Machine-learning estimates, not calculations

| crystal | symmetry | system | functional | defect-pair binding energy for Ni_Cd(0) + Zr_Cd(0) → Ni_Cd–Zr_Cd(0) [eV] |
|---|---|---|---|---|
| zinc-blende CdTe | F-43m | nearest-neighbour pair of the Ni-on-Cd substitution and Zr at a site normally held by Cd | ML-estimated HSE06 | 0.06 |